Estimates for ideal, clean interfaces

With ML-estimated r²SCAN+rVV10, we obtain for SiS$_2$(010) on GaP(100) a work of separation of 0.34 J/m2.
Calculations on TiRe(100) on LaZn$_5$(11$\bar{2}$1) with ML-estimated r²SCAN+rVV10 yield a work of separation of 3.84 J/m2.
With ML-estimated r²SCAN+rVV10, we obtain for Bi$_4$Se$_3$(0001) on CuPN$_2$(100) (remark: this method failed a lab check: work of separation) a work of separation of 1.11 J/m2.
With ML-estimated r²SCAN+rVV10, we obtain for RbIO$_3$(11$\bar{2}$0) on Nd$_2$O$_2$Te(103) a work of separation of 0.87 J/m2.
With ML-estimated r²SCAN+rVV10, we obtain for a film of Tl(0001) on OsO$_2$(110) (remark: this method has passed no lab check, and failed one on pairs that react) a work of separation of 1.37 J/m2.
With ML-estimated r²SCAN+rVV10, we obtain for Nb$_4$O$_5$(201) on rhombohedral InSe(0001) (remark: this method failed a lab check: work of separation) a work of separation of 0.72 J/m2.
With ML-estimated r²SCAN+rVV10, we obtain for NaI(100) on PtS(110) a work of separation of 0.43 J/m2.
With ML-estimated r²SCAN+rVV10, we obtain for PdCu$_3$(111) on TaNi$_3$(010) a work of separation of 3.94 J/m2.